Within ML-r2SCAN with hybrid band edges, amorphous Ta2O5 on Si3Ge (remark: a learned potential made the glass; this method failed a lab check) is found to have an electron barrier of 0.8 eV.
the amorphous Si0.6Ti0.4O2/GaAs interface was studied in ML-r2SCAN with hybrid band edges (remark: a learned potential made the glass; this method failed a lab check), where its electron barrier equals 1.7 eV.
the amorphous La0.7Y0.3O1.29P0.14/GaN interface was studied in ML-r2SCAN with hybrid band edges (remark: a learned potential made the glass; this method failed a lab check), where its electron barrier equals 1.5 eV.
amorphous B2Si2O7 on InGaAs2 was studied in ML-r2SCAN with hybrid band edges (remark: a learned potential made the glass; this method failed a lab check), where its electron barrier equals 5.0 eV.
Within ML-r2SCAN with hybrid band edges, the amorphous Po0.7Zr0.3O2/GaN interface (remark: a learned potential made the glass; this method failed a lab check) is found to have an electron barrier of 0.6 eV.
amorphous La0.9Al0.1O0.91N0.39 on 4H-SiC was studied in ML-r2SCAN with hybrid band edges (remark: a learned potential made the glass; this method failed a lab check), where its electron barrier equals -0.3 eV.
the amorphous Sn0.7Al0.3O1.85/InGaP2 interface was studied in ML-r2SCAN with hybrid band edges (remark: a learned potential made the glass; this method failed a lab check), where its electron barrier equals -0.7 eV.
the amorphous Tm0.9Nb0.1O1.6/GaN interface was studied in ML-r2SCAN with hybrid band edges (remark: a learned potential made the glass; this method failed a lab check; 4f levels left out), where its electron barrier equals 1.4 eV.
Within ML-r2SCAN with hybrid band edges, the amorphous Ta0.7Ca0.3O2.05/GaN interface (remark: a learned potential made the glass; this method failed a lab check) is found to have an electron barrier of 1.7 eV.
the amorphous Hf0.8B0.2O1.9/4H-SiC interface was studied in ML-r2SCAN with hybrid band edges (remark: a learned potential made the glass; this method failed a lab check), where its electron barrier equals 1.1 eV.
amorphous In2O3 on Si was studied in ML-r2SCAN with hybrid band edges (remark: a learned potential made the glass; this method failed a lab check), where its electron barrier equals -1.6 eV.
the amorphous Be0.6Hf0.4O1.4/Si interface was studied in ML-r2SCAN with hybrid band edges (remark: a learned potential made the glass; this method failed a lab check), where its electron barrier equals 2.0 eV.